Surrogate-model predictions

| compound | symmetry | system | method | result |
|---|---|---|---|---|
| Si3N4 | P63/m | Zn in interstitial configuration with charge 0, β-phase | ML-predicted r2SCAN | hopping barrier for long-range diffusion 0.1 eV |
| InP | F-43m | Mo atom at an interstitial site carrying total charge +2, zinc-blende | ML-predicted r2SCAN | rate-limiting migration barrier 1.22 eV |
| 3C-SiC | - | -1 state of Nb on the Si site paired with a Si vacancy | ML-HSE06 | migration energy 4.69 eV |
| LiTaO3 | - | +4 state of diffusing Hf interstitials, rhombohedral | estimated r2SCAN | hopping barrier for long-range diffusion 2.44 eV |
| fluorite CaF2 | - | Ta_Ca–V_Ca pair [-2] | ML-estimated r2SCAN | migration energy 2.25 eV |
| zinc-blende CdTe | - | interstitially diffusing C [0] | estimated HSE06 | migration barrier 0.87 eV |
| rhombohedral AlLaO3 | R-3c, rhombohedral | interstitial vanadium diffusion, singly positive | estimated HSE | migration barrier 1.59 eV |
| GaAs | - | W_int in charge state +1, zinc-blende | ML-estimated r2SCAN | activation energy for migration 1.11 eV |
| AlN | P63mc | Ar atom at an interstitial site [0], wurtzite | ML-estimated r2SCAN | long-range migration barrier 0.88 eV |
| InGaAs2 | P-4m2 | +3 state of Nb interstitial, ordered zinc-blende | ML-estimated r2SCAN | migration enthalpy 1.17 eV |
| ZrO2 | - | W_i, q = +3, tetragonal | ML-r2SCAN | energy barrier for diffusion (excluding formation) 2.23 eV |
| Al2O3 | - | +1 state of the interstitial Sb atom, θ-phase | surrogate r2SCAN | activation energy for migration 0.49 eV |
| bixbyite Sc2O3 | - | As on interstitial sites with charge +3 | ML-predicted r2SCAN | hopping barrier for long-range diffusion 1.95 eV |
| SrTiO3 | I4/mcm | vacancy-mediated Se diffusion, tetragonal, on O's site, paired with a vacancy of O, charge +2 | estimated r2SCAN | migration energy 1.2 eV |
| ZnTe | - | +1 state of interstitial P, zinc-blende | ML-predicted r2SCAN | migration energy 0.49 eV |
| WS2 | P63/mmc | As_int, q = +3, bulk 2H | ML-predicted r2SCAN | migration barrier 1.43 eV |
| Cu2O | Pn-3m | interstitial Sn diffusion, cuprite, charge +4 | estimated r2SCAN | migration barrier 1.05 eV |
| C | Fd-3m | migration of interstitial Ag, diamond-cubic, charge +1 | surrogate HSE06 | hopping barrier for long-range diffusion 2.38 eV |
| WSe2 | - | +1 state of interstitial Zr, bulk 2H | estimated HSE06 | migration barrier 1.88 eV |
| MgO | Fm-3m | Ge substituting Mg and migrating via a Mg vacancy in the 0 charge state, rock-salt | ML-estimated HSE06 | migration barrier 2.59 eV |
| hexagonal La2O3 | P-3m1, #164 | interstitial vanadium diffusion, q = +1 | surrogate r2SCAN | migration barrier 1.23 eV |
| BeO | - | +2 state of interstitially diffusing Cr, wurtzite | ML-HSE06 | migration enthalpy 1.89 eV |
| AlAs | F-43m | W_Al + V_Al complex in the -2 charge state, zinc-blende | ML-predicted HSE06 | migration barrier 2.32 eV |
| SnO | P4/nmm | interstitial Pt atoms, q = 0, tetragonal | ML-estimated r2SCAN | long-range migration barrier 0.81 eV |